Estimated by a model fitted to DFT

Compound  Space group  System  Functional  Remark  Result
monoclinic ZrO2  -  nearest-neighbor pair of lithium at a zirconium site and hafnium substituting for zirconium  surrogate HSE06  -  binding energy when E_F lies at mid-gap 0.05 eV
SnO2  P42/mnm  vacancy-mediated yttrium diffusion, rutile, on Sn's site, paired with a vacancy of Sn, charge -5  ML-HSE06  -  kinetic barrier to long-range diffusion 2.78 eV
theta-Al2O3  C2/m  P occupying one O site immediately neighbouring Hf substituting for Al  ML-HSE06  -  binding energy (attraction positive) for Hf_Al(+1) + P_O(+1) → Hf_Al–P_O(+2) -0.41 eV
orthorhombic Si2N2O  -  C on the N site paired with a N vacancy [0]  estimated HSE06  -  migration barrier 4.62 eV
polar orthorhombic HfO2  -  nitrogen atom occupying an oxygen site next to substitutional sodium on the hafnium sublattice  ML-estimated HSE06  shallow levels aren't counted  ε(-1/-2) referenced to the valence band edge 2.55 eV
rutile GeO2  P42/mnm  Cd on Ge's site next to Si on Ge's site  ML-estimated HSE06  shallow levels aren't counted  thermodynamic charge transition level (+1/0) from the valence band 0.2 eV
4H-SiC  -  F_C-Re_Si pair  estimated HSE06  -  energy gain upon F_C(+3) + Re_Si(+1) → F_C–Re_Si(+4) -0.67 eV
ZnO  P63mc  Sn interstitial carrying total charge 0, wurtzite  ML-estimated r2SCAN  -  hopping barrier for long-range diffusion 0.94 eV
zinc-blende ZnTe  -  nearest-neighbour configuration of Ta on the Zn sublattice and the Cl_i defect  surrogate HSE06  -  binding energy evaluated at the conduction band's bottom 0.03 eV
α-quartz SiO2  -  P_Si substitution paired with Sc in place of one Si atom  ML-HSE06  -  association energy for P_Si(+1) + Sc_Si(0) → P_Si–Sc_Si(+1) 0.69 eV
ceria (CeO2)  Fm-3m  extra, interstitial Co atom beside a Be atom at an interstitial site  surrogate HSE06  -  energy released by the reaction Be_i(+2) + Co_i(+1) → Be_i–Co_i(+3) 0.14 eV
bulk 2H-WS2  -  substitutional Si on the W site and a single Se atom replacing S side by side  ML-estimated HSE06  -  pair binding energy (Se_S(0) + Si_W(-1) → Se_S–Si_W(-1)) -0.02 eV
wurtzite AlN  -  Ge_Al-Co_i complex  ML-estimated HSE06  shallow levels aren't counted  transition level below conduction band (-1/-2) 0.19 eV
LiTaO3  -  +3 state of interstitially diffusing W, rhombohedral  surrogate r2SCAN  -  migration barrier 2.42 eV
fluorite CaF2  -  substitutional Al on the Ca site and one W atom in place of a host Ca atom side by side  ML-predicted HSE06  shallow levels aren't counted  location of ε(+3/+2) above the valence band edge 5.02 eV
zinc-blende BAs  -  B-site Hf with an adjacent B vacancy, q = -2  ML-r2SCAN  -  diffusion barrier 3.72 eV
wurtzite BeO  P63mc  B on the Be site paired with a C_Be substitution  ML-predicted HSE06  shallow levels aren't counted  -3/-5 charge-state transition energy above the VBM 8.85 eV
Sc2O3  -  +3 state of interstitial Lu, bixbyite  ML-estimated r2SCAN  -  kinetic barrier to long-range diffusion 2.21 eV
SnO  P4/nmm  interstitial Mn with charge +2, tetragonal  estimated r2SCAN  -  long-range migration barrier 0.53 eV
monoclinic Ga2O3  -  Zn_Ga-Be_i pair  ML-predicted HSE06  shallow levels aren't counted  transition level above valence band (+2/+1) 0.16 eV
YF3  Pnma  Au migration by the interstitial mechanism, orthorhombic, charge -1  ML-estimated r2SCAN  -  activation energy for migration 0.96 eV
β-Si3N4  -  B_Si-Sn_Si complex  estimated HSE06  -  binding energy (positive if they attract) (between neutral defects) 0.32 eV
TiO2  -  interstitial Au atom [-1], anatase  ML-estimated HSE06  -  migration barrier 0.96 eV
germanium  -  In replacing a Ge atom paired with a Zn atom occupying a Ge site  ML-estimated HSE06  -  binding energy, neutral complex from neutral partners 0.06 eV